Predictions of a model fitted to DFT for possibly hypothetical materials.

Ca5Sr2 (space group I4/mmm) was studied in ML-r2SCAN meta-GGA, where its K_0 equals 15.5 GPa.

The (110) surface of Lu7Mo4ReO32 (space group P1) was studied in ML-r2SCAN meta-GGA, where its specific surface energy equals 0.52 J/m².

Within ML-HSE06 hybrid DFT, Y4O6F2 (space group #35) is found to have an ion-clamped dielectric constant of 3.31.

Y3LiNa2Se6 (space group #12) was studied in ML-r2SCAN meta-GGA, where its K_0 equals 42.5 GPa.

Li2Ni3Se6 (space group P-1) was studied in ML-HSE06 hybrid DFT, where its predicted band gap equals 0.55 eV.

Within ML-r2SCAN+rVV10 with HSE06 band edges, an Ir (111)/CaMoO4 (112) (scheelite structure) stack is found to have an n-SBH of 1.18 eV.

MgTeO4·2H2O (space group #15) was studied in ML-r2SCAN and r2SCAN+rVV10, where its total (electronic + ionic) dielectric constant equals 6.35.

An oxygen substitutional on antimony (O_Sb) in AlCdSbTe (space group #160) (at the allowed chemical potentials that minimize its formation energy) was studied in ML-r2SCAN+rVV10 with HSE06 band edges (remark: further charges may be stable), where its E_form (E_F at midgap) equals 3.29 eV.